Machine-learning estimates, not calculations

surrogate HSE run on zinc-blende AlAs, complex formed by an interstitial F atom and an Al vacancy defect (remark: shallow levels aren't counted) finished: transition level ε(0/−) measured from the VBM = 1 eV
estimated r²SCAN run on bcc Mo, Mo-vacancy-assisted migration of Mo-site F finished: migration barrier = 1.18 eV
ML-estimated r²SCAN run on wurtzite AlN, interstitial Sb (Sbᵢ) diffusion, neutral finished: migration barrier = 1.2 eV
ML-HSE run on periclase (MgO), complex formed by a Ca-on-Mg substitution and an As-on-O substitution finished: binding energy Eb (As_O[+] + Ca_Mg[0] -> (As_O–Ca_Mg)[+], positive means attraction) = 0.16 eV
ML-estimated HSE run on rutile O₂Ti, complex formed by a N-on-O substitution and a Li-on-Ti substitution finished: binding energy Eb (Li_Ti[−] + N_O[5+] -> (Li_Ti–N_O)[4+], positive means attraction) = 2.05 eV
ML-predicted HSE run on monoclinic HfO₂, complex formed by an interstitial Co atom and a Nb-on-Hf substitution (remark: shallow levels aren't counted) finished: transition level ε(2+/+) measured down from the CBM = 2.3 eV
ML-r²SCAN run on hcp Ti, Ti-vacancy-assisted migration of Ti-site Fe finished: migration barrier = 0.76 eV
ML-HSE run on monoclinic O₂Zr, complex formed by an In-on-Zr substitution and a Ga-on-Zr substitution (remark: shallow levels aren't counted) finished: transition level ε(0/2−) measured from the VBM = 1.38 eV
ML-estimated HSE run on diamond cubic Si (Fd-3m), O on Si's site next to Pt on Si's site (remark: shallow levels aren't counted) finished: transition level ε(2+/+) measured down from the CBM = 0.99 eV
ML-estimated r²SCAN run on rutile GeO₂, interstitial Mo (Moᵢ) diffusion, +4 charge state finished: migration barrier = 1.88 eV
ML-estimated HSE run on HfZrO4 (Pc), Mn on Hf's site next to Y on Hf's site, an ordered alloy (remark: shallow levels aren't counted) finished: transition level ε(2−/3−) measured from the VBM = 3.04 eV
ML-HSE run on bixbyite In₂O₃ (Ia3̄), complex formed by an interstitial N atom and a Re-on-In substitution finished: binding energy Eb (Fermi level at the conduction band minimum, positive means attraction) = 1.6 eV
ML-r²SCAN run on 3C-CSi, Si-vacancy-assisted migration of Si-site Cr, -1 charge state finished: migration barrier = 4.19 eV
ML-estimated HSE run on romarchite (OSn), complex formed by an interstitial Cl atom and an In-on-Sn substitution finished: binding energy Eb (Fermi level in the middle of the gap, positive means attraction) = 0.5 eV
estimated HSE run on cubic O₃Y₂ (Ia3̄), complex formed by a P-on-Y substitution and antisite O on the Y sublattice (remark: shallow levels aren't counted) finished: transition level ε(2+/+) measured from the VBM = 2.34 eV
estimated HSE run on cuprite Cu₂O, complex formed by an interstitial N atom and an interstitial Co atom (remark: shallow levels aren't counted) finished: transition level ε(2+/+) measured from the VBM = 0.1 eV
estimated r²SCAN run on rhombohedral FOY, interstitial N (Nᵢ) diffusion, -1 charge state finished: migration barrier = 1.4 eV
ML-r²SCAN run on Ge (Fd-3m), Te migration by the vacancy mechanism, diamond-cubic, on Ge's site, paired with a vacancy of Ge, charge -1 finished: migration barrier = 1.15 eV
ML-r²SCAN run on WC-type NTa, Ta-vacancy-assisted migration of Ta-site Y finished: migration barrier = 3.97 eV
estimated HSE run on β-Si3N4 (P63/m), Ti on Si's site next to Ti on Si's site (remark: shallow levels aren't counted) finished: transition level ε(−/2−) measured down from the CBM = 1.59 eV
surrogate HSE run on zinc-blende GaAs (F-43m), I on As's site next to Si on As's site finished: binding energy Eb (I_As[2+] + Si_As[−] -> (I_As–Si_As)[+], positive means attraction) = 0.53 eV
surrogate HSE run on monoclinic Ga₂O₃, complex formed by a N-on-O substitution and a Mo-on-Ga substitution finished: binding energy Eb (Fermi level at the conduction band minimum, positive means attraction) = 0.08 eV
ML-predicted HSE run on rutile O₂Sn, complex formed by a native Sn interstitial and a W-on-Sn substitution finished: binding energy Eb (W_Sn[0] + Snᵢ[2+] + e⁻ -> (W_Sn–Snᵢ)[+], positive means attraction) = 1.57 eV
surrogate HSE run on zincite (OZn), complex formed by an interstitial Cl atom and an O vacancy defect finished: binding energy Eb (Vac_O[0] + Clᵢ[+] -> (Vac_O–Clᵢ)[+], positive means attraction) = 0.83 eV
surrogate HSE run on C-type O₃Sc₂, complex formed by a S-on-O substitution and a Na-on-Sc substitution finished: binding energy Eb (Na_Sc[2−] + S_O[0] -> (Na_Sc–S_O)[2−], positive means attraction) = 0.39 eV
ML-HSE run on zinc-blende InP (F-43m), Sb on In's site next to Ta on In's site finished: binding energy Eb (Sb_In[2+] + Ta_In[2+] -> (Sb_In–Ta_In)[4+], positive means attraction) = -1.14 eV
surrogate r²SCAN run on zinc-blende AsB, B-vacancy-assisted migration of B-site Nb, +1 charge state finished: migration barrier = 3.88 eV
ML-estimated HSE run on zinc-blende SeZn, Zn-vacancy-assisted migration of Zn-site Ta, -1 charge state finished: migration barrier = 1.72 eV
ML-HSE run on ceria (CeO₂) (Fm3̄m), complex formed by an interstitial Li atom and an O vacancy defect finished: binding energy Eb (Vac_O[2+] + Liᵢ[+] -> (Vac_O–Liᵢ)[3+], positive means attraction) = 0 eV
ML-r²SCAN run on fluorite-type CaF₂, Ca-vacancy-assisted migration of Ca-site Sc, -1 charge state finished: migration barrier = 2.44 eV
estimated r²SCAN run on HfSiO4 (I41/amd), W migration by the interstitial mechanism, zircon-type, charge +4 finished: migration barrier = 1.2 eV
estimated HSE run on 2H-WSe2 (P63/mmc), Ga on W's site next to Nb on W's site finished: binding energy Eb (Ga_W[−] + Nb_W[−] -> (Ga_W–Nb_W)[2−], positive means attraction) = -0.47 eV